Estimated by a model fitted to DFT

The 1NN complex of a single Mn interstitial with the Be_Ga substitutional defect in zinc-blende GaAs in F-43m was studied in surrogate HSE06 (remark: shallow levels aren't counted), where its ε(0/-1) − E_V equals 1.22 eV.
Within surrogate r2SCAN, Au_int, q = +1 in bulk 2H-WSe2 is found to have a hopping barrier for long-range diffusion of 0.86 eV.
Within ML-estimated HSE06, interstitial C beside Mo substituting for Hf in monoclinic HfO2 in P21/c (remark: shallow levels aren't counted) is found to have a E_C − ε(-3/-4) of 0.31 eV.
As on the Si site next to a Si_i interstitial in 4H-SiC was studied in estimated HSE06, where its neutral complex dissociation energy equals 1.06 eV.